Approximate values from a learned model (not simulated directly):

Task: estimate the ML-r2SCAN result for monoclinic In₆Ti₄La₁₁ (C2/m).
Answer: cohesive energy with spin-orbit coupling 3.9 eV/atom

Task: estimate the ML-r2SCAN result for SrAu6SiSb3 (P-6m2).
Answer: cohesive energy with spin-orbit coupling 3.5 eV/atom

Task: estimate the ML-r2SCAN result for monoclinic MoW₄Ta (P2₁/m).
Answer: cohesive energy with spin-orbit coupling 7.3 eV/atom

Task: estimate the ML-r2SCAN result for monoclinic Si₅Ge₂ (C2/m).
Answer: cohesive energy with spin-orbit coupling 4.3 eV/atom

Task: estimate the ML-r²SCAN+rVV10 result for orthorhombic Sr₃Sb₄ (Fdd2).
Answer: cohesive energy with spin-orbit coupling 3.4 eV/atom

Task: estimate the ML-r2SCAN result for monoclinic MoAg₂Th₄Ba₂O₁₅ (C2/c).
Answer: cohesive energy with spin-orbit coupling 6.3 eV/atom

Task: estimate the ML-r2SCAN result for cubic GaMg₃C (Pm-3m).
Answer: cohesive energy with spin-orbit coupling 3.1 eV/atom

Task: estimate the ML-r2SCAN result for cubic RuYbRa₂O₆ (Fm-3m).
Answer: cohesive energy with spin-orbit coupling 5.4 eV/atom